cubic Rb2InGaF6 (Fm-3m) | ML-r²SCAN+U (remark: without LO-TO splitting) | highest Γ-point phonon frequency 513 cm^-1
MgSi2Sn3 (Fd-3m), (100) surface | ML-DFT (r2SCAN) | r²SCAN adsorption energy of H -0.36 eV
amorphous Si63Al27B10 oxynitride with 54% N | ML-r²SCAN+rVV10 (remark: a learned potential made the glass) | Young's modulus 170 GPa
amorphous B–Ca–O–N (44.1 at.% B, 2.8 at.% Ca, 21.2 at.% O and 31.8 at.% N) | ML-r²SCAN+rVV10 (remark: a learned potential made the glass) | Young's modulus 101 GPa
Y3Nb/a-HfO2 gate stack | ML-DFT (r2SCAN) (remark: a learned potential made the glass) | unrelaxed work of adhesion 3.77 J/m²
LaMoS3 (Pnma) | ML-r²SCAN and r²SCAN+rVV10 | electronic dielectric constant 11.2
monoclinic CB3O6 (10-1) (C2/c), from the bulk band edges | ML-DFT (r2SCAN) | E_vac − E_VBM 8.22 eV
tetragonal CaLaON (P4/mmm) | ML-DFT (r2SCAN) | average lattice thermal conductivity κ_L at room temperature without isotope scattering (Boltzmann transport equation, r2SCAN) 4.5 W/(m K)